ML-optB86b-vdW gives KSiS (R-3m) a predicted E_gap of 0.30 eV. ML-r2SCAN+rVV10 predicts that the Ra3As2S8(0001) surface (P-3m1) has an ionisation energy of 4.60 eV. ML-DFT-HSE06 gives MnPbGe2O6 (C2/c) a predicted E_gap of 3.32 eV. ML-DFT-HSE06 gives interstitial F in BaSb2F12 (P-1) (remark: further charges may be stable) an E(0/−) - E_VBM of 3.04 eV. ML-DFT-r2SCAN gives the (110) surface of MgZrAlAg3Pt (Pnma) a work function Φ of 4.08 eV. ML-DFT-r2SCAN predicts that Ti5ScCo4 (P4/mmm) has a bulk modulus K of 128 GPa. ML-r2SCAN+rVV10 gives Np2AgPbI4Br5 (P4mm) a predicted E_gap of 1.54 eV. ML-r2SCAN+rVV10 predicts that Ac6AlS4 (I4/mmm) has a predicted E_gap of 0.00 eV. ML-DFT-r2SCAN gives a-Al2O3-Sc2O3-SiO2 (25 mol% Sc2O3 and 21.4 mol% SiO2, balance Al2O3) (remark: a learned potential made the glass) a ΔE_form of -3.26 eV per atom. ML-r2SCAN+rVV10 predicts that Sc2Zn2P2SeS (R3c) has an E_form of -1.26 eV per atom. ML-HSE06 with spin–orbit coupling gives the interface of In0.125Ga0.875As0.25P0.75 with In0.3125Al0.6875P on a (001) GaSb substrate (remark: this method failed a lab check) a valence band step from In0.3125Al0.6875P to In0.125Ga0.875As0.25P0.75 of 0.48 eV. ML-DFT-HSE06 gives the B6Sb(10-11) surface (R-3m) (from the bulk band edges) an ionisation energy of 6.67 eV. ML-HSE06 with spin–orbit coupling predicts that InAs0.1875P0.8125/In0.8125Ga0.1875As0.5Sb0.5 on Al0.0625Ga0.9375Sb(001) (remark: this method failed a lab check) has a valence band step from In0.8125Ga0.1875As0.5Sb0.5 to InAs0.1875P0.8125 of -0.60 eV. ML-DFT-r2SCAN gives Ni2RhPt8 (C2/m) an E_form of -0.06 eV per atom. ML-RPBE gives the Na2Ga7Ge(112) surface (P-4m2) a RPBE-calculated hydrogen adsorption energy ΔE_H* of -0.06 eV. ML-DFT-HSE06 predicts that Bi7V24AsO72 (C2) has a high-frequency relative permittivity of 3.92. ML-r2SCAN+rVV10 predicts that a-Nb2O5-MgO-In2O3-SnO2 (26.2 mol% Nb2O5, 16.1 mol% SnO2 and 8.1 mol% In2O3, balance MgO) (remark: a learned potential made the glass) has a mass density (ρ) of 4.90 g/cm^3. ML-DFT-r2SCAN predicts that the PbS2O3(101) surface (I41/acd) (from the bulk band edges) has an ionisation energy of 6.24 eV. an ML model of a dielectric-dependent hybrid with spin–orbit coupling predicts that the interface of La0.5Bi0.5InO3 with LaYO3 on a (001) SrHf0.5Sn0.5O3 substrate (remark: this method failed a lab check) has a valence band step from LaYO3 to La0.5Bi0.5InO3 of 0.65 eV. ML-DFT-r2SCAN predicts that the Ag–Zn exchange defect in Zr5Al4Zn4Ag5 (P63/mcm) (charge: 0) has an antisite pair formation energy (nearby sites) of 0.13 eV. ML-DFT-r2SCAN predicts that the In–Sm exchange defect in Sm4In3Co2 (P2/m) (charge: 0) has an antisite pair formation energy (nearby sites) of 1.51 eV. ML-DFT-r2SCAN gives a-Ta2O5-SiO2 (41.8 mol% Ta2O5, balance SiO2) (remark: a learned potential made the glass) a DC dielectric constant of 10.3. ML-r2SCAN+rVV10 predicts that amorphous Si78Au22 oxynitride with 17% N (remark: a learned potential made the glass) has a per-atom formation energy of -2.31 eV per atom. ML-DFT-HSE06 predicts that C5H4ClNO (Pna21) has a predicted E_gap of 4.25 eV.